Estimates, from a fitted model

# ML-estimated fundamental gap [electronvolts]; ML-estimated fusion temperature [K]; ML-estimated formation enthalpy [eV/atom]
Bi4CdPb2Se9, 0.49 1029 -0.39
H12Mn6O24Sn6, 2.78 1170 -1.7
HgNa6Se4, 2.14 1115 -1.1
Cu2ZnSn0.3Si0.7S4, 2.35 1338 -0.67
Cl2Na4O, 4.33 966 -1.8
CaLu2MnO6, 2.12 2159 -3.2
CdSc2Te4, 0.80 1419 -1.1
K2NiS4Sn (Pmn21), 1.42 1045 -0.9